Estimates, from a fitted model

# ML-estimated thermal conductivity [W/(m K)]; ML-estimated atomic volume [Å³]; ML-estimated melting point [K]
NaRhZr2O6 is 3.4, 11.51, 2000
GdPt0.75Pd2.25 is 28, 17.12, 1900
ScW2HO8 is 3.0, 11.28, 1400
MnAsS3 is 2.8, 21.2, 930
Ni0.86Fe0.11Bi0.99Sb0.0306As0.9894O5 is 2.1, 13.08, 1300
Cu0.3Mg1.7O4Ti is 4.1, 10.51, 2000
Li2SiHgTe4 is 1.0, 29.2, 870
Br4IrRb is 0.80, 31.6, 710
Pb0.05Cd0.95I2 is 0.68, 36.4, 750
Al0.76B0.24N is 17, 9.51, 2100
Tl2ZnGa2Se5 is 0.63, 25.9, 1000
KTb2Ag3Te5 is 0.62, 29.9, 1200
Rb2Sn3(BiS5)2 is 0.69, 27.0, 970
Cs4V2Ni3Se8O8 is 1.1, 23.6, 960
Zr0.4Y0.6O1.926 is 3.0, 12.82, 2600
Fm-3m Mg2Ge0.7Si0.3 is 3.8, 21.6, 1400
Ba(FeTe2)2 is 1.4, 29.4, 1200
Te0.75Se0.25 is 1.4, 31.2, 660
GaAs0.54P0.46 is 20, 21.5, 1500
GeInO3 is 17, 13.83, 1700
Ge0.24Sn0.76 is 5.4, 30.5, 590
P63/mmc DyHS is 4.6, 15.33, 1900
NdORuSe2 is 1.7, 18.56, 1500
YSbS3 is 1.2, 24.0, 1200
Cs2Na2TiF8 is 0.9, 17.05, 850
KTbW2Se8 is 1.1, 27.5, 1100
V4Sb3 is 3.7, 18.15, 1500
AlP5Sn2Zn2 is 5.6, 22.2, 1300
LiY0.4Lu0.6F4 is 4.1, 11.75, 1100
CaBiPbS3F is 0.9, 23.1, 1200
Im-3 DyOs4Si12 is 7.7, 14.68, 1800
Fm-3m NaK2ScBr6 is 0.8, 32.1, 900